Predictions of a model fitted to DFT (not calculations)

ML-r2SCAN gives NbIn6As3PO20 in C222, #21 a predicted lowest direct bandgap of 0.62 eV.